Learned estimates of DFT results for real and hypothetical materials

We ran ML-r2SCAN meta-GGA on Au6 Cr2 Ni9 Pd30 Rh9 (Amm2, #38) and found that its compression modulus is 186 GPa. We ran ML-r2SCAN meta-GGA on Si as a dilute alloying solute in fcc zinc metal and found that its heat of solution with respect to the pure elemental solute is 0.87 eV. We ran an ML model of a dielectric-dependent hybrid + SOC on the LaSc0.25In0.75O3–Ba0.5Ca0.5ZrO3 heterointerface on LaGa0.5Sc0.5O3(001) (remark: this method failed a lab check) and found that its VBM of LaSc0.25In0.75O3 relative to Ba0.5Ca0.5ZrO3 is 0.70 eV. When Co1 Mn1 Rh1 (P-3m1, #164) is calculated with ML-r2SCAN meta-GGA, the modulus of rigidity is 86 GPa. We ran ML-r2SCAN meta-GGA on the (211) surface of Ca3ScSn12 (P4/mmm) and found that its surface energy σ is 0.50 J m⁻². We ran ML-HSE06 + SOC on AlAs0.5625Sb0.4375/In0.125Ga0.875As0.4375Sb0.5625 on InP(001) (remark: this method failed a lab check) and found that its VBM of AlAs0.5625Sb0.4375 relative to In0.125Ga0.875As0.4375Sb0.5625 is -0.62 eV. When the Al1 La1 Mg1 Te4(121) surface (I-4, #82) is calculated with ML-r2SCAN meta-GGA, the surface energy σ is 0.38 J m⁻². We ran an ML model of a dielectric-dependent hybrid + SOC on the β-AlIn0.5Ga0.5O3–β-AlGaO3 heterointerface on β-Al0.75Ga1.25O3(010) (remark: this method failed a lab check) and found that its VBM of β-AlIn0.5Ga0.5O3 relative to β-AlGaO3 is 0.02 eV.